Estimates from a network trained on simulations for real and hypothetical materials (not first-principles results):

[an ML model of a learned potential] amorphous As91Al9 oxide: density (d) = 3.44 g cm⁻³
[ML-r2SCAN+rVV10] ordered GaSe0.75Te0.25 [No. 10], (001)-oriented surface: ionisation energy = 5.47 eV
[ML-r²SCAN] In2Mo3W3N10 [P2], (013) surface: workfunction = 4.48 eV
[ML-r²SCAN] Ca3AgGa [No. 63]: compression modulus = 31.7 GPa
[ML-r²SCAN] SrMg2Rh [P-3m1]: Drude plasma frequency = 4.23 eV
[ML-r2SCAN+rVV10] monolayer GaTe on a Co(10-10) electrode: W_ad (unrelaxed) = 1.02 J/m2
[ML-r2SCAN+rVV10 with HSE06 band edges] monolayer SnSe2 on a Mg(0001) electrode (remark: this method failed a lab check): E_c − E_F at the interface = 0.09 eV
[ML-HSE] boron antimonide (BSb) [No. 186], B-site Si (remark: further charges may be stable): trap level E_t − E_v (+1/0) = 1.09 eV
[ML-r2SCAN+rVV10] monolayer PtTe2 on a PdBi2 electrode: W_ad (unrelaxed) = 0.46 J/m2
[ML-RPBE] Mg2Ir5GaB2 [P4/mbm], (110) surface: ΔE_O (RPBE) = -0.10 eV
[ML-r²SCAN] Al29Ta71 glass (remark: a learned potential made the glass): mass per unit volume = 13.00 g cm⁻³
[ML-r2SCAN with HSE06 band edges] interface between Zr5Pb3 and Si(110) (remark: this method failed a lab check): E_c − E_F at the interface = 0.34 eV
[ML-r²SCAN] ordered Mg3Si0.75Sn0.25O5 [No. 2]: ΔE_f = -2.90 eV atom⁻¹
[ML-r2SCAN+rVV10] SiBr2F2 [Fdd2]: effective hole mass = 5.8 mₑ
[ML-r2SCAN+rVV10] BaGe6N8 [No. 44], (010)-oriented surface: ionisation energy = 5.36 eV
[ML-r2SCAN+rVV10] Cu(111) on Zr-ended SrZrO3(010) (orthorhombic perovskite structure) (remark: this method failed a lab check): ideal work of separation (W_sep) = 1.14 J/m2
[ML-r²SCAN] Ba2NpO3N [No. 71]: electron band mass = 4.0 mₑ
[ML-r2SCAN+rVV10] Zn2In2Se5 [No. 156]: estimated electronic band gap = 0.05 eV
[ML-r2SCAN+rVV10 with HSE06 band edges] monolayer SnS2 on a Ni(111) electrode (remark: this method failed a lab check): E_c − E_F at the interface = 0.33 eV
[ML-r2SCAN+rVV10] InGeS [C2/m], (40-1) surface, from the bulk band edges: ionisation energy = 5.04 eV
[ML-r²SCAN] crystalline V3Al/ZrO2, with 2 O/nm² at the interface (remark: a learned potential made the glass): W_sep (unrelaxed) = 3.55 J/m2
[ML-r2SCAN with HSE06 band edges] NiCaO2 [P3121], Cl on O's site, in the growth that favours it most (remark: further charges may be stable): energy of defect formation with the Fermi level at the gap centre = 2.40 eV
[ML-HSE06+D3] ZnSnI4 [No. 166]: estimated electronic band gap = 2.59 eV
[ML-r2SCAN+rVV10 with HSE06 band edges] CdO(100) (Fm-3m)/SrMoO4(001) (I41/a) interface: valence band lineup (film measured from the substrate) = 1.98 eV
[ML-r2SCAN with HSE06 band edges] interface between NbPd3 and SiGe(100) (remark: this method failed a lab check): E_c − E_F at the interface = 0.69 eV
[ML-r2SCAN+rVV10 with HSE06 band edges] La3TaO7(110) (Cmcm)/LiI(111) (Fm-3m) interface: valence band lineup (film measured from the substrate) = -0.68 eV
[ML-r²SCAN] Y5Ge3 [No. 129]: intraband plasma energy at the r2SCAN level = 1.80 eV
[ML-HSE] K2CdGeS4 [No. 82], Cd-site Li (remark: further charges may be stable): acceptor ionization energy (0/−1) = 0.63 eV
[ML-r²SCAN] Sc5MgPt6 [No. 71], (001)-oriented surface: surface formation energy = 1.35 J/m2
[ML-r2SCAN+rVV10] La0.56Zn0.44OxNy glass (N/(N+O) = 0.32) (remark: a learned potential made the glass): Young's modulus = 76 GPa
[ML-r2SCAN+rVV10] KAgZnCl5 [No. 15]: estimated electronic band gap = 0.22 eV
[ML-r2SCAN+rVV10 with HSE06 band edges] TlBr(110) (Pm-3m)/Al4C3(0001) (R-3m) interface: valence band lineup (film measured from the substrate) = -1.24 eV